Estimates from a network trained on simulations for known or invented materials:

| Formula | Space group | Case | Theory | Result |
|---|---|---|---|---|
| Cu-Cr-Ga compound CuCrGa2 | P4/mmm, #123 | (111) facet | ML-RPBE | E_ads of CO (RPBE) -0.9 eV |
| yttrium bismuth selenide (Y3Bi2Se) | C2/m, #12 | (100) facet | an ML model of the study of adsorption in HSE06 (starting from r²SCAN's structures) | HSE06 adsorption energy of OH -1.3 eV |
| Ir2Te2S | Cmc21 | (100) surface | ML-RPBE | E_ads of OH (RPBE) 0.5 eV |
| lead protactinium telluride (PbPaTe) | I4/mmm, #139 | (102) facet | ML-RPBE | RPBE-calculated hydrogen adsorption energy ΔE_H* -0.2 eV |
| titanium boride (TiB) | I41/amd, #141 | (001) facet | an ML model of the study of adsorption in HSE06 (starting from r²SCAN's structures) | HSE06 adsorption energy of H -1.0 eV |
| Y-Rh-Al compound Y2Rh3Al | R-3m, #166 | (01-18) facet | an ML model of the study of adsorption in HSE06+D4 (starting from r²SCAN+rVV10's structures) | H adsorption energy (HSE06+D4) -1.0 eV |
| ordered PtGa0.5Al0.5 | Fm-3m, #225 | (110) facet | an ML model of the study of adsorption in HSE06+D4 (starting from r²SCAN's structures) | H adsorption energy (HSE06+D4) -0.3 eV |
| titanium zirconium sulfide (TiZrS3) | P21/m, #11 | (10-1) facet | ML-RPBE | RPBE-calculated carbon adsorption energy ΔE_C* 3.7 eV |
| Ni2RuPt | I-4m2 | (001) surface | ML-RPBE | E_ads of CO (RPBE) -1.5 eV |
| W-Fe-Pt compound WFe5Pt6 | Cmmm, #65 | (100) facet | ML-RPBE | RPBE-calculated chlorine adsorption energy ΔE_Cl* -1.3 eV |
| Cl4FrH2Rb | I422, #97 | (110) facet | an ML model of the study of adsorption in HSE06+D4 (starting from r²SCAN+rVV10's structures) | E_ads of CO (HSE06+D4) -0.2 eV |
| AlMg4N7Sb2 | C2/m, #12 | (10-1) facet | an ML model of the study of adsorption in HSE06 (starting from r²SCAN's structures) | HSE06 adsorption energy of F 0.3 eV |
| C4H6CuO5 | P21/m, #11 | (10-1) facet | ML-RPBE | E_ads of OH (RPBE) 1.4 eV |
| Mg-Co-Ba compound Mg5Co2Ba | Immm, #71 | (001) facet | ML-RPBE | RPBE-calculated oxygen adsorption energy ΔE_O* -1.8 eV |
| iron arsenide (FeAs) | Pnma, #62 | (101) facet | ML-RPBE | E_ads of CO (RPBE) -1.4 eV |
| Sc-Zr-Cu-In compound Sc2Zr2Cu2In5 | P2/m, #10 | (20-1) facet | ML-RPBE | RPBE-calculated hydrogen adsorption energy ΔE_H* -0.5 eV |
| Na2O | Pn-3m | (111) surface | ML-RPBE | RPBE-calculated chlorine adsorption energy ΔE_Cl* -1.1 eV |
| In-Cu-Sn-Rh compound InCu6Sn3Rh5 | Cmmm, #65 | (010) facet | ML-RPBE | RPBE-calculated carbon adsorption energy ΔE_C* 3.5 eV |
| Sn-Bi compound Sn5Bi6 | R-3m, #166 | (0001) facet | ML-RPBE | E_ads of COOH (RPBE) 0.4 eV |
| Ag2S2Se2SiZn | P21, #4 | (100) facet | an ML model of the study of adsorption in HSE06+D4 (starting from r²SCAN+rVV10's structures) | H adsorption energy (HSE06+D4) 1.6 eV |
| Dy-Mg-In compound DyMgIn | P-62m, #189 | (10-11) facet | an ML model of the study of adsorption in HSE06+D4 (starting from r²SCAN+rVV10's structures) | O adsorption energy (HSE06+D4) -3.1 eV |
| iron zirconium carbide (FeZrC2) | R-3m, #166 | (10-14) facet | an ML model of the study of adsorption in HSE06+D4 (starting from r²SCAN's structures) | H adsorption energy (HSE06+D4) -0.9 eV |
| TbPd6Ga6 | Immm | (010) surface | an ML model of the study of adsorption in HSE06 (starting from r²SCAN's structures) | HSE06 adsorption energy of F -1.4 eV |
| manganese thallium selenide (Mn3Tl2Se2) | R-3m, #166 | (0001) facet | ML-r²SCAN | sulfur adsorption energy calculated with the r²SCAN functional -0.7 eV |
| La | P63/mmc, #194 | (0001) facet | ML-RPBE | RPBE-calculated oxygen adsorption energy ΔE_O* -2.9 eV |
| CsGeNbO5 | Pnma, #62 | (102) facet | ML-RPBE | RPBE-calculated nitrogen adsorption energy ΔE_N* 2.3 eV |
| calcium tantalum copper germanide (CaTa2Cu2Ge4) | R-3m, #166 | (0001) facet | an ML model of the study of adsorption in HSE06 (starting from r²SCAN's structures) | HSE06 adsorption energy of H -0.2 eV |
| Y-Pd-In compound Y4PdIn12 | Im-3m, #229 | (110) facet | an ML model of the study of adsorption in HSE06 (starting from r²SCAN's structures) | HSE06 adsorption energy of H -0.4 eV |
| calcium magnesium zinc telluride (Ca3MgZn2Te6) | P-3m1, #164 | (0001) facet | ML-RPBE | RPBE-calculated hydrogen adsorption energy ΔE_H* 1.1 eV |
| cobalt indium phosphide (CoIn2P3) | Cc, #9 | (010) facet | an ML model of the study of adsorption in HSE06 (starting from r²SCAN's structures) | HSE06 adsorption energy of O 0.5 eV |
| CaGeTe3 | P-31m, #162 | (11-20) facet | ML-r²SCAN | fluorine adsorption energy calculated with the r²SCAN functional -0.8 eV |
| Th5As2Se2 | C2/m | (001) surface | ML-RPBE | RPBE-calculated carbon adsorption energy ΔE_C* 1.6 eV |